{"compound": "Au2Ga3Hf8TaY", "space_group": "I4/mmm", "method": "ML-r2SCAN", "solar absorptance αs (opaque) [%]": 41.9}
{"compound": "NbScZn", "space_group": "P4/nmm", "method": "ML-r2SCAN", "solar absorptance αs (opaque) [%]": 41.2}
{"compound": "Ca3Ga2Zn", "space_group": "Cmmm", "method": "ML-r2SCAN", "solar absorptance αs (opaque) [%]": 31.2}
{"compound": "MgRhYb2", "space_group": "R3m", "method": "ML-r2SCAN+rVV10", "solar absorptance αs (opaque) [%]": 37.7}
{"compound": "Bi2PSe4", "space_group": "P-4m2", "method": "ML-r2SCAN+rVV10", "solar absorptance αs (opaque) [%]": 55.6}
{"compound": "La2MgSi7", "space_group": "P-4m2", "method": "ML-r2SCAN", "solar absorptance αs (opaque) [%]": 35.3}
{"compound": "Ni3In2Ga", "space_group": "Cmcm", "method": "ML-r2SCAN", "solar absorptance αs (opaque) [%]": 38.0}
{"compound": "Co6Ga3La2Nb2Si5", "space_group": "Ibam", "method": "ML-r2SCAN", "solar absorptance αs (opaque) [%]": 47.8}